## amorphous Si88Sr12 oxide
ML-r²SCAN results
remark: a learned potential made the glass
formation energy: -2.96 eV/atom

## Ba2Cu2ZnO2S2 (I4/mmm), one copper and one zinc atom with their lattice sites swapped, charge: 0
ML-r²SCAN results
energy to exchange two nearby atoms: 1.55 eV

## Rb2GdYS4(10-14) surface (R-3m)
ML-r²SCAN results
ionization potential: 4.73 eV

## chalcopyrite BeSiP2, aluminum on the silicon site (Al(Si))
ML-r2SCAN with HSE06 band edges results
remark: further charges may be stable
transition level above valence band (0/-1): 0.07 eV

## crystalline NbAlC2 gate electrode on amorphous SiO2
ML-r²SCAN results
remark: a learned potential made the glass
unrelaxed work of separation: 1.64 J/m²

## Sr2ZnUO6(010) surface (P21/c)
ML-r²SCAN results
ionization potential: 5.82 eV

## Cd(0001)/C-terminated Ti3AlC(111) (antiperovskite type) interface
ML-r2SCAN+rVV10 results
remark: this method failed a lab check
work of separation: 1.86 J/m²

## La5Ni2Ag(100) surface (I4/mcm)
ML-r²SCAN results
work function: 2.70 eV

## Rb2Sn3O7 (Pnma)
ML-r2SCAN+rVV10 results
hole mass: 6.9 m_e

## cubic aluminum fluoride, neutral aluminum vacancy (V(Al)), Al-rich
ML-r²SCAN results
formation energy: 16.49 eV

## In0.1875Al0.125Ga0.6875As0.375P0.625/Ge (substrate: Ge(110))
ML-HSE06 + SOC results
remark: this method failed a lab check
electron barrier from the first layer into the second: -0.25 eV

## LaInO3/BaZrO3 on PbSnO3(001)
an ML model of a dielectric-dependent hybrid + SOC results
remark: this method failed a lab check
hole barrier from the first layer into the second: 0.52 eV

## Fr2LiYBr6 (Fm-3m)
ML-r2SCAN+rVV10 results
bulk modulus: 22.7 GPa

## CrPd4C4 (P63/mmc)
ML-r²SCAN results
shear modulus: 76 GPa

## Pb3Hf2Se7(100) surface (Cmc21)
ML-r2SCAN+rVV10 results
surface energy: 0.35 J/m2

## K3BP2 (C2/c), potassium vacancy (V(K)), in the growth that favours it most
ML-r2SCAN+rVV10 with HSE06 band edges results
remark: further charges may be stable
formation energy with Fermi level in mid gap: 0.95 eV